Surrogate-model predictions

HfO2 [Pca21], I on O's site next to interstitial O / ML-estimated HSE / binding energy (positive if they attract) (I_O(+1) + O_i(-2) → I_O–O_i(-1)) 1.11 eV